Estimates from a network trained on simulations for materials that may not exist (not first-principles results)

an ML model of a dielectric-dependent hybrid + spin-orbit coupling run on β-Al0.25In0.25Ga1.5O3/β-(InxGa1−x)2O3 (x = 0.125), coherently strained to (010)-oriented β-Al0.5Ga1.5O3 (remark: this method failed a lab check) finished: ΔEv (β-Al0.25In0.25Ga1.5O3 relative to β-In0.25Ga1.75O3) = 0.05 eV